Estimates for ideal, clean interfaces

matlockite-structured BiOCl(001)/Sr(111) interface
functional: ML-predicted r2SCAN+rVV10
remark: this method failed a lab check: a work of adhesion's change between two substrates
work of separation: 0.84 J/m2

rock-salt TbTe(100) grown on h-YInO$_3$(10-10)
functional: ML-predicted r2SCAN+rVV10
remark: this method failed a lab check: work of separation
work of separation: 1.38 J/m2

sinoite-structured Si$_2$N$_2$O(010)/Cu$_3$Au(111) interface
functional: ML-predicted r2SCAN+rVV10
remark: this method failed its lab check
work of separation: 1.59 J/m2

cubic V$_3$Sb(111) grown on rhombohedral Cs$_2$O(0001)
functional: ML-predicted r2SCAN+rVV10
remark: this method failed a lab check: work of separation
work of separation: 0.43 J/m2

Fm-3m Rb2Te(111) on C2/m SrBi2O4(100)
functional: ML-predicted r2SCAN+rVV10
work of separation: 0.19 J/m2

La(001) on CaO(001) (rock salt structure)
functional: ML-predicted r2SCAN+rVV10
remark: this method failed a lab check: a work of adhesion's change between two substrates
work of separation: 0.7 J/m2

P-3m1 Tm2O2S(01-11) on C2/m Ga4GeO8(001)
functional: ML-predicted r2SCAN+rVV10
work of separation: 1.21 J/m2

Cmcm HfGe2(021) on I41/amd TiO2(101)
functional: ML-predicted r2SCAN+rVV10
remark: this method failed a lab check: work of separation
work of separation: 0.58 J/m2

cubic RuAl(100) grown on tetragonal MoO$_2$(001)
functional: ML-predicted r2SCAN+rVV10
work of separation: 3.17 J/m2

rhombohedral ZrCl$_2$(0001) grown on cubic ZrOS(100)
functional: ML-predicted r2SCAN+rVV10
work of separation: 0.29 J/m2

P63/mmc Ti3SiC2(0001) on 4H SiC(0001)B
functional: ML-predicted r2SCAN+rVV10
remark: this method failed a lab check: work of separation
work of separation: 6.28 J/m2

hexagonal ZrNi$_3$(0001) grown on orthorhombic KCuO$_2$(110)
functional: ML-predicted r2SCAN+rVV10
remark: this method failed a lab check: work of separation
work of separation: 2.39 J/m2

hexagonal Nb$_2$GaC(0001) grown on orthorhombic Y$_3$Ge$_5$(010)
functional: ML-predicted r2SCAN+rVV10
work of separation: 3.17 J/m2

P4/mmm TaRu(101) on I41/amd WB(001)
functional: ML-predicted r2SCAN+rVV10
work of separation: 5.1 J/m2

hexagonal Cd(0001) grown on tetragonal BaMoO$_4$(112)
functional: ML-predicted r2SCAN+rVV10
remark: this method failed a lab check: work of separation
work of separation: 0.43 J/m2

rock-salt ThSe(100) grown on cubic TiIr$_3$(100)
functional: ML-predicted r2SCAN+rVV10
work of separation: 3.45 J/m2

Fm-3m Co2MnAl(100) on P4/mmm FePt(100)
functional: ML-predicted r2SCAN+rVV10
work of separation: 5.33 J/m2

hexagonal PtSn(10-11) grown on orthorhombic MoP$_2$(010)
functional: ML-predicted r2SCAN+rVV10
work of separation: 2.03 J/m2

orthorhombic Y$_4$C$_5$(010) grown on cubic Cu$_3$Au(110)
functional: ML-predicted r2SCAN+rVV10
work of separation: 2.47 J/m2

cubic PbSe(100) grown on orthorhombic ThS$_2$(001)
functional: ML-predicted r2SCAN+rVV10
work of separation: 0.69 J/m2

tetragonal InGaSb$_2$(100) [zincblende (110)] grown on tetragonal LuVO$_4$(100)
functional: ML-predicted r2SCAN+rVV10
work of separation: 0.59 J/m2

rhombohedral Ti$_8$C$_5$(0001) grown on cubic YSb(100)
functional: ML-predicted r2SCAN+rVV10
work of separation: 2.46 J/m2

Fm-3m ZrN(100) on P63/mmc Ti2GaC(10-10)
functional: ML-predicted r2SCAN+rVV10
work of separation: 1.44 J/m2

orthorhombic SrNbO$_3$(101) grown on α-NdB$_3$O$_6$(10-1)
functional: ML-predicted r2SCAN+rVV10
remark: this method failed a lab check: work of separation
work of separation: 1.54 J/m2